Learned estimates of DFT results for materials that may not exist (not simulated directly)

- Cr4Co8Al3Ge (R-3m): ML-DFT (r2SCAN) plasma frequency 2.3 eV